According to ML-HSE06 hybrid DFT, Rb2BaGeTe4 in P212121 has an estimated bandgap energy of 1.66 eV.
At the ML-HSE06 hybrid DFT level, Fr<sub>2</sub>TlYCl<sub>6</sub> in Fm-3m shows an estimated bandgap energy of 5.13 eV.
At the ML-HSE06 hybrid DFT level, Mg<sub>7</sub>Be<sub>16</sub>N<sub>15</sub> in C2/m shows an estimated bandgap energy of 1.96 eV.
At the ML-HSE06 hybrid DFT level, CaZr(PO<sub>4</sub>)<sub>2</sub> in Pnma shows an estimated bandgap energy of 6.03 eV.